Estimated by a model fitted to DFT

According to estimated HSE, interstitial Li next to interstitial Ni in wurtzite ZnO (P63mc) (remark: shallow levels aren't counted) has a (3+/2+) defect level above the top of the valence band of 0.44 eV.
At the estimated HSE level, a complex of Re substituting for Ge and a missing Ge atom in zinc blende SiGe (F4̄3m) (ordered arrangement of the alloy atoms) shows a pairing energy (Fermi level at the conduction band minimum, positive = bound) of 1.3 eV.
At the ML-HSE level, a complex of P substituting for Hf and a Cu interstitial in monoclinic hafnium(IV) oxide (P2₁/c) shows a pairing energy (P_Hf• + Cuᵢ•• -> (P_Hf–Cuᵢ)•••, positive = bound) of 0.49 eV.
According to estimated r²SCAN, Fe migration by the interstitial mechanism in SnO (P4/nmm) (tetragonal, charge +1) has a migration barrier of 0.49 eV.
According to estimated HSE, a complex of Se substituting for O and a missing Ge atom in alpha-quartz germanium(IV) oxide (P3₁21) has a pairing energy (Se_O× + V_Ge× -> (Se_O–V_Ge)×, positive = bound) of 5.09 eV.
At the estimated r²SCAN level, Ge hopping between interstitial positions in zinc blende ZnS (F4̄3m) (+2 charge state) shows a migration barrier of 0.89 eV.
According to ML-estimated HSE, a complex of Ti substituting for C and a F interstitial in zinc blende carborundum has a pairing energy (Fermi level at the conduction band minimum, positive = bound) of 0.84 eV.
According to ML-estimated HSE, a complex of F substituting for O and a Co interstitial in monoclinic zirconium(IV) oxide (remark: shallow levels aren't counted) has a (−/2−) defect level above the top of the valence band of 5.14 eV.
At the estimated HSE level, a complex of As substituting for Hf and Fe substituting for Zr in hafnium zirconate (Pc) (ordered arrangement of the alloy atoms) shows a pairing energy (As_Hf′′′ + Fe_Zr′′′ -> (As_Hf–Fe_Zr)′′′′′′, positive = bound) of -0.73 eV.
According to ML-predicted HSE, interstitial Co next to interstitial N in zinc-blende GaP (F-43m) has a pairing energy (Fermi level in the middle of the gap, positive = bound) of 1.21 eV.
According to surrogate HSE, a complex of Na substituting for La and Si substituting for O in hexagonal lanthanum sesquioxide (P3̄m1) has a pairing energy (Fermi level in the middle of the gap, positive = bound) of 2.51 eV.
According to ML-predicted HSE, C on O's site next to a vacancy of Ga in β-Ga2O3 (C2/m) has a pairing energy (C_O•• + V_Ga′′′ -> (C_O–V_Ga)′, positive = bound) of 3.88 eV.